Machine-learning estimates for materials that may not exist:

Calculations on orthorhombic Y$_{3}$Ge$_{5}$(011) surface with ML-r²SCAN yield a surface energy of 0.85 J/m2.
Calculations on UAlTe$_{2}$(11$\bar{2}$) surface (space group P2$_{1}$/m, #11) with ML-r2SCAN+rVV10 yield a surface energy of 0.63 J/m2.
With ML-r²SCAN, we obtain for SmTiO$_{2}$N(100) surface (space group P2$_{1}$, #4) a surface energy of 1.42 J/m2.
Calculations on Cr$_{5}$O$_{14}$Cl$_{2}$(010) surface (space group Cm, #8) with ML-r2SCAN+rVV10 yield a surface energy of 0.17 J/m2.
With ML-r²SCAN, we obtain for ReTcB$_{4}$(101) surface (space group Pmm2, #25) a surface energy of 3.24 J/m2.
With ML-r²SCAN, we obtain for Ni$_{3}$In$_{4}$(100) surface (space group C2/m, #12) a surface energy of 1.14 J/m2.
With ML-r²SCAN, we obtain for Mn$_{4}$Se$_{5}$(100) surface (space group I4/mmm, #139) a surface energy of 0.34 J/m2.
Calculations on the (01-12) surface of Tb2O3 (space group P-3m1) with ML-r²SCAN yield a surface energy of 1.20 J/m2.
Calculations on In$_{4}$P$_{6}$N$_{12}$S(001) surface (space group Cm, #8) with ML-r²SCAN yield a surface energy of 0.70 J/m2.
Calculations on the (110) surface of V4Rh9Pt7 (space group Pm) with ML-r²SCAN yield a surface energy of 2.33 J/m2.
With ML-GGA-PBEsol, we obtain for Zr$_{3}$InH$_{2}$(001) surface (space group P4/mmm, #123) a surface energy of 1.58 J/m2.
With ML-r2SCAN+rVV10, we obtain for LiLa$_{3}$Y$_{3}$Ga$_{3}$Se$_{14}$(11$\bar{1}$) surface (space group P1, #1) a surface energy of 0.69 J/m2.
With ML-r²SCAN, we obtain for the (210) surface of Y3Sn4 (space group Cmcm) a surface energy of 0.89 J/m2.
With ML-GGA-PBEsol, we obtain for the (11-1) surface of Bi11MnF36 (space group C2) a surface energy of 0.33 J/m2.
With ML-r2SCAN+rVV10, we obtain for Ba$_{6}$HfS$_{8}$(210) surface (space group Fm$\bar{3}$m, #225) a surface energy of 0.66 J/m2.
With ML-r2SCAN+D4, we obtain for the (0001) surface of CuS5 (space group P-3m1) a surface energy of 0.15 J/m2.
Calculations on Ta$_{2}$FeAl$_{3}$(0001) surface (space group R$\bar{3}$m, #166) with ML-r²SCAN yield a surface energy of 2.38 J/m2.
With ML-r2SCAN+rVV10, we obtain for Cu$_{3}$AlO$_{6}$(10$\bar{2}$) surface (space group P2/m, #10) a surface energy of 0.83 J/m2.
Calculations on FePtSiSn(221) surface (space group F$\bar{4}$3m, #216) with ML-r²SCAN yield a surface energy of 0.58 J/m2.
With ML-r²SCAN, we obtain for AlW$_{4}$Se$_{8}$(100) surface (space group F$\bar{4}$3m, #216) a surface energy of 0.39 J/m2.
With ML-r2SCAN+rVV10, we obtain for Rb$_{2}$InAsSe$_{4}$(011) surface (space group P$\bar{1}$, #2) a surface energy of 0.26 J/m2.
With ML-r²SCAN, we obtain for Cr$_{5}$O$_{9}$(110) surface (space group C2/c, #15) a surface energy of 1.35 J/m2.
With ML-r2SCAN+rVV10, we obtain for Nb$_{3}$Te$_{2}$Se$_{4}$(11$\bar{2}$1) surface (space group P3m1, #156) a surface energy of 0.58 J/m2.
Calculations on LiAg$_{3}$O$_{4}$(100) surface (space group Pm$\bar{3}$m, #221) with ML-r2SCAN+rVV10 yield a surface energy of 0.92 J/m2.